Approximate values from a learned model for known or invented materials (not calculations).

Q: What does ML-r2SCAN+rVV10 give for orthorhombic cesium potassium magnesium fluoride CsK3Mg4F12 (No. 63)?
A: The zero-point energy is 48.1 meV atom⁻¹.

Q: What does ML-r2SCAN+rVV10 give for tetragonal tin magnesium sulfide Sn3MgS4 (No. 123)?
A: The zero-point energy is 26.6 meV atom⁻¹.